Approximate values from a learned model for possibly hypothetical materials:

Na2Ca3SnP4 (I-42m, no. 121) | ML-HSEsol | predicted least direct gap: 1.82 eV
Li5PaSe5 (C2/m, no. 12) | ML-DFT-r2SCAN | predicted least direct gap: 1.80 eV
KTlZnF6 (P-31c, no. 163) | ML-r2SCAN+U | predicted least direct gap: 3.71 eV
SnSiS4 (I-4, no. 82) | ML-DFT-HSE06 | predicted least direct gap: 3.28 eV
cadmium selenide (Imm2, no. 44) | ML-r2SCAN+D4 | predicted least direct gap: 1.04 eV
BaSnBi2S6 (C2/c, no. 15) | ML-r2SCAN+rVV10 | predicted least direct gap: 1.33 eV
AgCd2GaTe4 (I-42m, no. 121) | ML-DFT-r2SCAN | predicted least direct gap: 0.98 eV
Mg4CdO5 (P3m1) | ML-HSEsol | predicted least direct gap: 2.93 eV
Ca15PoS14 (P63/mmc, no. 194) | ML-DFT-HSE06 | predicted least direct gap: 2.10 eV
Lu2ZnSnO6 (P21/c, no. 14) | ML-PBE0 | predicted least direct gap: 5.50 eV
Y3AlSn2F20 (P-1, no. 2) | ML-r2SCAN+rVV10 | predicted least direct gap: 6.24 eV
ThMg2ZrSc2N6 (Cmcm, no. 63) | ML-DFT-r2SCAN | predicted least direct gap: 1.02 eV